Values estimated by a neural network for possibly hypothetical materials (not first-principles results).

We ran ML-r²SCAN and r²SCAN+rVV10 on RbYZnTe<sub>3</sub> [Cmcm, No. 63] and found that its total (electronic + ionic) dielectric constant is 11.6. We ran ML-r²SCAN+U, with HSE06's ε∞ on Ba<sub>3</sub>SrNiO<sub>5</sub> [Imm2, No. 44] and found that its total (electronic + ionic) dielectric constant is 24.8. We ran ML-HSEsol on CaMgS<sub>4</sub> [P-6m2, No. 187] and found that its total (electronic + ionic) dielectric constant is 9.1. When Ba<sub>4</sub>SrV<sub>2</sub>FeF<sub>21</sub> [P-1, No. 2] is calculated with ML-r²SCAN+U and HSE06, the total (electronic + ionic) dielectric constant is 10.6. We ran ML-r²SCAN on NaLuF4 [P21/c] and found that its total (electronic + ionic) dielectric constant is 7.7. When RbLaSe2 [R-3m] is calculated with ML-r²SCAN and r²SCAN+rVV10, the total (electronic + ionic) dielectric constant is 11.4. We ran ML-r²SCAN+U and HSE06 on GeHf<sub>2</sub>O<sub>6</sub> [C2/c, No. 15] and found that its total (electronic + ionic) dielectric constant is 15.2. We ran ML-r²SCAN on Ca<sub>2</sub>Pt<sub>3</sub>O<sub>8</sub> [C2/m, No. 12] and found that its total (electronic + ionic) dielectric constant is 9.5. We ran ML-r²SCANh on Mg<sub>2</sub>ZrO<sub>4</sub> [C2/m, No. 12] and found that its total (electronic + ionic) dielectric constant is 14.0. We ran ML-r²SCANh on BaBe<sub>4</sub>O<sub>5</sub> [Cmc2<sub>1</sub>, No. 36] and found that its total (electronic + ionic) dielectric constant is 10.4. When Sr2NiSi2O7 [P-421m] is calculated with ML-r²SCAN and HSE06, the total (electronic + ionic) dielectric constant is 8.2. When WNbMoO6 [P42nm] is calculated with ML-r²SCAN+U and HSE06, the total (electronic + ionic) dielectric constant is 26.8. We ran ML-r²SCAN on Ca<sub>3</sub>V<sub>2</sub>Si<sub>2</sub>O<sub>12</sub> [R-3, No. 148] and found that its total (electronic + ionic) dielectric constant is 23.9. We ran ML-r²SCAN on Ca<sub>3</sub>PrBiO<sub>6</sub> [P-1, No. 2] and found that its total (electronic + ionic) dielectric constant is 24.3. When La<sub>2</sub>Cu<sub>2</sub>O<sub>2</sub>SeTe [P4mm, No. 99] is calculated with ML-r²SCAN, the total (electronic + ionic) dielectric constant is 19.7. We ran ML-r²SCAN and r²SCAN+rVV10 on BaNa2Se2 [I41/amd] and found that its total (electronic + ionic) dielectric constant is 9.2.